Estimates from a network trained on simulations for possibly hypothetical materials (not first-principles results):

SrCdB₈O₁₄ [Pmn2₁] by ML-r2SCAN => bulk modulus K 159 GPa
Mg₄OSe₂S [I4̄2m], (102) slab, from the bulk band edges by ML-r2SCAN+rVV10 => ionization energy 6.18 eV